These calculated values have been blurred a little, so none is exact

approximate HSE06 predicts that Sc on the Mg site next to Ti on the Mg site in rock-salt MgO has a +3/+2 level, VBM-referenced of 2.54 eV.

approximate HSE06 predicts that Mg occupying one Si site with Mg at a site normally held by Si as its nearest neighbour in β-Si3N4 has a transition level above valence band (-2/-3) of 2.35 eV.

approximate HSE06 gives the 1NN complex of Pt on the Si sublattice with the Ge_Si substitutional defect in c-Si a +1/0 ionization level above the VBM of 0.03 eV.

approximate HSE06 predicts that Be on Si's site next to N on C's site in 4H-SiC has a ε(0/-1) − E_V of 0.4 eV.

approximate HSE06 gives substitutional Al on the Hf site and F occupying one O site side by side in o-HfO2 [Pca21] a 0/-2 thermodynamic level (from VBM) of 5.22 eV.

approximate HSE06 predicts that Si on Ge's site next to a vacancy of Ge in rutile GeO2 (remark: the host may rearrange around Si_Ge–v_Ge(0); Si_Ge–v_Ge can rearrange into a lower defect) has a (0/-2) level measured from the valence band maximum of 1.04 eV.

approximate HSE06 gives substitutional In on the Ga site next to Ca at a site normally held by Ga in wurtzite GaN a E(+1/0) − E_VBM of 0.27 eV.

approximate HSE06 gives gallium on the arsenic site next to tellurium on the arsenic site in ZB GaAs a (+1/0) level measured from the valence band maximum of -0.1 eV.

approximate HSE06 gives a missing O atom in wurtzite BeO [P63mc] a position of the 0/-2 level above the VBM of 8 eV.

approximate HSE06 predicts that the P_Si substitutional defect and a single Zr vacancy on neighbouring sites in zircon, ZrSiO4 (remark: P_Si–v_Zr can rearrange into a lower defect) has a (-1/-3) level measured from the valence band maximum of 2 eV.

approximate HSE06 gives a single Ti atom replacing Zr adjacent to La substituting for Zr in monoclinic ZrO2 a thermodynamic -1/-2 level above the valence band of 4.18 eV.

approximate HSE06 predicts that the nearest-neighbour configuration of one N atom in place of a host O atom and Mg on the Sc sublattice in bixbyite Sc2O3 has an energy of the 0/-1 transition above the valence band top of 2.93 eV.

approximate HSE06 gives C on O's site next to Hf on Al's site in α-Al2O3 (remark: C_O–Hf_Al(+4) may not be converged; the host may rearrange around C_O–Hf_Al(+4)) a +4/+3 level relative to the VBM of 1.68 eV.

approximate HSE06 predicts that Al occupying one Zn site with H at an interstitial site as its nearest neighbour in wurtzite ZnO (remark: at or just beyond a band edge in HSE06) has a thermodynamic +2/0 level above the valence band of 2.67 eV.

approximate HSE06 predicts that a complex of substitutional Ge on the Al site and one Be atom in place of a host Al atom at nearest-neighbour separation in wurtzite AlN [P63mc] has a location of ε(0/-2) above the valence band edge of 5.23 eV.

approximate HSE06 predicts that a Si vacancy in zinc-blende SiGe (an ordered alloy) has an energy of the 0/-1 transition above the valence band top of 0.52 eV.

approximate HSE06 gives a complex of substitutional fluorine on the oxygen sublattice and nitrogen in place of one oxygen atom in rhombohedral LaAlO3 (remark: the host may rearrange around F_O–N_O(+2)) an energy of the +2/+1 transition above the valence band top of 1.07 eV.

approximate HSE06 gives Bi substituting for Ge paired with an empty Ge lattice site at nearest-neighbour distance in germanium a transition level above valence band (0/-1) of -0.11 eV.